Surrogate-model predictions

crystal & space group & case & functional & remark & result \\
\hline
4H-SiC & P63mc & F on Si's site next to Sb on C's site & ML-estimated HSE & - & E$_b$ (positive means attraction) for F$_{Si}^{-}$ + Sb$_{C}^{+}$ ⇌ (F$_{Si}$-Sb$_{C}$)$^{0}$ 3.13 eV \\
monoclinic zirconia & P2$_1$/c & substitutional Ba impurity at the Zr site complexed with interstitial H & ML-predicted HSE & - & E$_b$ (positive means attraction) for Ba$_{Zr}^{+}$ + H$_{i}^{+}$ ⇌ (Ba$_{Zr}$-H$_{i}$)$^{2+}$ 0.25 eV \\
rutile titanium dioxide & - & substitutional C impurity at the Ti site complexed with a substitutional Ga impurity at the Ti site & ML-estimated HSE & - & E$_b$ (positive means attraction) for C$_{Ti}^{+}$ + Ga$_{Ti}^{0}$ ⇌ (C$_{Ti}$-Ga$_{Ti}$)$^{+}$ 0.55 eV \\
alpha-alumina & R-3c & substitutional Li impurity at the Al site complexed with a substitutional Sb impurity at the Al site & surrogate HSE & shallow levels aren't counted & (+/2+) thermodynamic transition level above the valence band edge 0.52 eV \\
diamond cubic silicon & - & substitutional N impurity complexed with a substitutional Sr impurity & ML-predicted HSE & shallow levels aren't counted & (-/0) thermodynamic transition level above the valence band edge 0.67 eV \\
zircon-type ZrSiO$_4$ & - & diffusion of interstitial Te, +6 charge state & ML-HSE & - & migration barrier 2.46 eV \\
β-gallium oxide & - & vacancy-assisted diffusion of substitutional I on O sites, -1 charge state & surrogate r²SCAN & - & migration barrier 4.14 eV \\
tungstenite (tungsten disulfide) & P6$_3$/mmc & substitutional F impurity at the S site complexed with a substitutional La impurity at the W site & surrogate HSE & - & E$_b$ (positive means attraction) for F$_{S}^{+}$ + La$_{W}^{-}$ ⇌ (F$_{S}$-La$_{W}$)$^{0}$ 1.82 eV \\